Properties predicted by machine learning

Crystal & Space group & Functional & Effective mass of electrons [m₀] \\
\hline
Th$_3$In$_2$I$_5$Br$_{13}$ & P$\bar{1}$ & ML-r²SCAN+rVV10 & 9.8 \\
C$_{12}$H$_6$MnN$_2$O$_4$ & C2/c & ML-r²SCAN+rVV10 & 5.2 \\
AgCuVO$_4$ & I$\bar{4}$ & ML-r2SCAN & 6.3 \\
Ba4Li3Np2AuS10 & P21/c & ML-r²SCAN+rVV10 & 7.3 \\
Mg2Cu4USe6 & P21/c & ML-r2SCAN & 6.4 \\
BaSrMgF6 & P-31c & ML-r2SCAN & 0.55 \\
Rb$_2$GeCl$_5$F & I4mm & ML-r²SCAN+rVV10 & 0.59 \\
Mg$_2$(PoO$_3$)Br$_2$ & P2$_1$/m & ML-r²SCAN+U+rVV10 & 1.36 \\
KY(BH$_4$)$_4$ (potassium yttrium borohydride) & Cmcm & ML-r2SCAN & 1.64 \\
AgCdBr$_4$ & P2$_1$/c & ML-r²SCAN+rVV10 & 7.1 \\
ScPaS4 & R-3m & ML-r²SCAN+rVV10 & 2.8 \\
Ca$_3$Ga$_2$N$_4$ & C2/c & ML-r2SCAN & 0.31 \\
BaCdSeO3 & C2/m & ML-r2SCAN & 0.73 \\
Al$_4$GeO$_8$ & Cmce & ML-r2SCAN & 0.43 \\
Ho3MgCu2N3O16 & Aem2 & ML-r2SCAN & 4.4 \\
Si$_7$H$_9$O & Cc & ML-r²SCAN+rVV10 & 1.60 \\
RbTeBO4 & P31c & ML-r2SCAN & 1.20 \\
Ca$_7$Al$_4$Si$_{10}$Sn$_7$O$_{47}$ & Cc & ML-r2SCAN & 0.49 \\
CsFeAlH$_6$ & P312 & ML-r2SCAN & 1.27 \\
Tl4CdI6 & P4/mnc & ML-r²SCAN+rVV10 & 0.40 \\
LaGdPoO$_6$ & P$\bar{3}$1c & ML-r2SCAN & 0.82 \\
RbAs$_3$Se$_5$ & P2$_1$/c & ML-r²SCAN+rVV10 & 0.79 \\
In$_{10}$GeMoSe$_{13}$ & P1 & ML-r²SCAN+rVV10 & 0.40 \\
LiTlS & P4/nmm & ML-r²SCAN+rVV10 & 0.30 \\
ordered AuI$_{0.25}$Cl$_{0.75}$ & Cmm2 & ML-r²SCAN+rVV10 & 0.77 \\
KNpPSe4 & Imma & ML-r²SCAN+rVV10 & 7.6 \\
Rb2TlCo2F7 & I4/mmm & ML-r²SCAN+U & 11.7 \\
Ag$_4$SiO$_4$ (silver orthosilicate) & P4$_2$/n & ML-r2SCAN & 0.83 \\
NaMgSi$_2$HgSbS$_8$ & P2$_1$/c & ML-r2SCAN & 0.91 \\
RbUOBr4 & C2/m & ML-r²SCAN+rVV10 & 16.6 \\
I$_2$Si$_2$O$_7$ & Pbam & ML-r2SCAN & 1.15 \\
CaPuCl$_6$ & R$\bar{3}$ & ML-r²SCAN+U+rVV10 & 23.9 \\